At the ML-r2SCAN+rVV10 with HSE06 band edges level, cubic PbS(100)/cubic ZrO₂(111), lattice match 3 shows a hole barrier from PbS into ZrO₂ of 2.95 eV. According to ML-r2SCAN+rVV10 with HSE06 band edges, tetragonal AgLaOS(001)/tetragonal CuGaSe₂(110) has a hole barrier from AgLaOS into CuGaSe₂ of -0.13 eV. At the ML-r2SCAN+rVV10 with HSE06 band edges level, tetragonal MgF₂(100)/orthorhombic LaScO₃(001), lattice match 2 shows a hole barrier from MgF₂ into LaScO₃ of -3.08 eV. At the ML-r2SCAN+rVV10 with HSE06 band edges level, F-43m InSb(100) on Pnma SrCO3(001), fit 2 shows a hole barrier from InSb into SrCO₃ of 3.37 eV.